Task: estimate the ML-r2SCAN+U result for the Va_{O}^0 defect in Na4Be3V3O12Cl (P-43n, #218) (at the O-rich extreme).
Answer: E_form 5.45 eV

Task: estimate the ML-r2SCAN result for TiCoRuGe (F-43m, #216).
Answer: shear elastic modulus 87 GPa

Q: What does ML-r2SCAN+U give for Tl2MnCl3F (Immm, #71)?
A: The electron effective mass is 0.47 mₑ.

Task: estimate the ML-r2SCAN result for a GdSi2 contact on 4H-SiC(000-1).
Answer: energy per unit interface area 1.50 J/m²

Task: estimate the ML-r2SCAN+rVV10 result for the Ru(0001)/NaYS2(10-14) interface (remark: this method failed a lab check).
Answer: ideal work of separation 1.47 J/m²

Q: What does ML-r2SCAN+rVV10 give for monolayer WSSe (S side down) on Mo(110)?
A: The work of adhesion W_adh for rigid separation is 1.61 J/m².

Task: estimate the ML-HSE06 result for the (010) surface of GeSi8C9 (Imm2) (from the bulk band edges).
Answer: valence band maximum below the vacuum level 6.27 eV

Task: estimate the ML-r2SCAN with HSE06 band edges result for a NbNi3 contact on Si(001), with Be segregation (remark: this method failed a lab check).
Answer: barrier height Φ_Bn 0.54 eV

Task: estimate the ML-r2SCAN+U result for Rb7Co3Cu4Cl21 (P4/m).
Answer: formation enthalpy -1.48 eV atom⁻¹

Task: estimate the ML-r2SCAN result for a-Si-La-O-N (cation ratio Si:La = 58:42, N/(N+O) = 0.29) (remark: a learned potential made the glass).
Answer: formation energy E_f -2.72 eV atom⁻¹

Task: estimate the ML-r2SCAN+rVV10 result for the YAg(110)/AlGaN2(010) [wurtzite (10-10)] interface (remark: this method failed a lab check).
Answer: ideal work of separation 2.51 J/m²

Task: estimate the ML-r2SCAN result for Sr3ZnAl4S10 (Pca2_1, #29).
Answer: electron effective mass 0.53 mₑ

Q: What does ML-HSE06 give for Fr8CsRb3In4F24 (Fm-3m, #225)?
A: The electronic dielectric constant is 2.19.

Task: estimate the ML-r2SCAN result for KAgCeF6 (P-3, #147).
Answer: electron effective mass 40 mₑ

Q: What does ML-r2SCAN+rVV10 give for monolayer InSe/Cu(110)?
A: The work of adhesion W_adh for rigid separation is 0.86 J/m².

Task: estimate the ML-r2SCAN+U+rVV10 result for cobalt pyroarsenate (P1, #1) (at T = 300 K).
Answer: κ_L (isotopically pure) 2.91 W/(m·K)